ML estimates for possibly hypothetical materials.

Within ML-r2SCAN, O<sub>12</sub>Pd<sub>6</sub>Ru [No. 2] is found to have a log moment slope with log volume of 0.58.

Within ML-r2SCAN, CrCuGa<sub>2</sub>O<sub>2</sub>Ta<sub>2</sub> [No. 7] is found to have a log moment slope with log volume of 1.20.

Within ML-r2SCAN, Ge<sub>4</sub>LaMgMnY [No. 69] is found to have a log moment slope with log volume of 0.68.

Ag<sub>2</sub>CuFeO<sub>6</sub> [No. 15] was studied in ML-r2SCAN+U, where its log moment slope with log volume equals 0.32.

Li3Ni9Pd4Pt8 [C2/m] was studied in ML-r2SCAN, where its log moment slope with log volume equals 0.70.

Within ML-r2SCAN, Fe<sub>4</sub>RuS<sub>4</sub> [No. 87] is found to have a log moment slope with log volume of 0.65.

CoIr<sub>2</sub>Y<sub>2</sub> [No. 71] was studied in ML-r2SCAN, where its log moment slope with log volume equals 0.98.

Al3CrN4 [I-42m] was studied in ML-r2SCAN, where its log moment slope with log volume equals 0.63.

Within ML-r2SCAN, Ba<sub>6</sub>CrO<sub>19</sub>S<sub>2</sub>ScTb<sub>8</sub> [No. 42] (remark: 4f moments left out) is found to have a log moment slope with log volume of 0.10.

Al<sub>2</sub>CrHf<sub>6</sub> [No. 189] was studied in ML-r2SCAN, where its log moment slope with log volume equals 2.73.

Al<sub>8</sub>MoRh<sub>2</sub> [No. 71] was studied in ML-r2SCAN, where its log moment slope with log volume equals 1.41.

CoIrNb [No. 25] was studied in ML-r2SCAN, where its log moment slope with log volume equals 2.66.

CuGaN<sub>2</sub>Sr [No. 156] was studied in ML-r2SCAN, where its log moment slope with log volume equals 0.50.

Within ML-r2SCAN+U, Ca15NiIr5RuO29 [C2] is found to have a log moment slope with log volume of 0.22.

Al<sub>5</sub>Ni<sub>2</sub>Pt<sub>3</sub>Ti<sub>10</sub> [No. 189] was studied in ML-r2SCAN, where its log moment slope with log volume equals 2.45.

Within ML-r2SCAN, Fe<sub>2</sub>InNi<sub>5</sub> [No. 139] is found to have a log moment slope with log volume of 0.59.

Within ML-r2SCAN+U, Cs<sub>3</sub>Cu<sub>4</sub>O<sub>4</sub>Rb [No. 166] is found to have a log moment slope with log volume of 0.02.

Co7Ge [Cmcm] was studied in ML-r2SCAN, where its log moment slope with log volume equals 0.60.

Within ML-r2SCAN, LaNi<sub>3</sub>RhSb<sub>2</sub>Zn<sub>2</sub> [No. 51] is found to have a log moment slope with log volume of 4.05.

CeFe2B2 [I4/mmm] was studied in ML-r2SCAN, where its log moment slope with log volume equals 2.46.

Within ML-r2SCAN, Ag<sub>6</sub>Cu<sub>2</sub>Pt [No. 69] is found to have a log moment slope with log volume of 2.03.

Within ML-r2SCAN+U, F<sub>6</sub>GeNi [No. 163] is found to have a log moment slope with log volume of -0.04.

Within ML-r2SCAN, Co<sub>7</sub>Sn<sub>4</sub> [No. 121] is found to have a log moment slope with log volume of 1.00.

Within ML-r2SCAN, Al<sub>3</sub>N<sub>4</sub>Ni<sub>2</sub>Th<sub>9</sub> [No. 12] is found to have a log moment slope with log volume of 4.27.

Within ML-r2SCAN+U, MgMnO<sub>3</sub> [No. 149] is found to have a log moment slope with log volume of 0.41.

CuMg3Ti2Se8 [Imm2] was studied in ML-r2SCAN, where its log moment slope with log volume equals 1.33.

AgCu<sub>5</sub>Fe<sub>2</sub> [No. 139] was studied in ML-r2SCAN, where its log moment slope with log volume equals 0.49.

Cr3GeS6 [Cmc21] was studied in ML-r2SCAN+rVV10, where its log moment slope with log volume equals 0.36.

Rh2NiRu [P-6m2] was studied in ML-r2SCAN, where its log moment slope with log volume equals 4.62.

Within ML-r2SCAN, Ca<sub>3</sub>Fe<sub>3</sub>Hf<sub>9</sub>MoW<sub>2</sub> [No. 119] is found to have a log moment slope with log volume of 2.95.

Within ML-r2SCAN+U, CoCu<sub>7</sub>F<sub>21</sub>Fe<sub>3</sub> [No. 115] is found to have a log moment slope with log volume of 0.06.